ML estimates for materials that may not exist:

Calculations on IrP₂ (P2₁/c) with ML-r²SCAN yield a zero-point vibrational energy of 57 meV atom⁻¹. With ML-r²SCAN, we obtain for ZrMnO4 (C2/c) (at 300 K) a 100 × τ_4ph⁻¹/τ_total⁻¹ for heat-carrying modes of 5.4.